Na3Zr2Bi2SbTe6S4 in Amm2 by ML-r²SCAN+rVV10 => energy separation ΔE to the next valence band 0.304 eV
Sr3Hf3MoN8 in R-3m by ML-r2SCAN => energy separation ΔE to the next valence band 0.005 eV
AlSiS2Br6 in P21/m by ML-r²SCAN+rVV10 => energy separation ΔE to the next valence band 0.018 eV
Fr2PtF6 in Fm-3m by ML-r²SCAN+rVV10 => energy separation ΔE to the next valence band 0.000 eV